# A fitted model's guesses for known or invented materials

When Sc2CdO4 (space group #227) (at T = 300 K) is calculated with ML-DFT (r2SCAN), the κ-weighted median phonon relaxation time is 26.5 ps.